A fitted model's guesses for possibly hypothetical materials (not first-principles results).

crystal, symmetry, method, shear modulus [GPa]
Sc4(Te4O10)(SO4)4, P-1, ML-r²SCAN, 25.5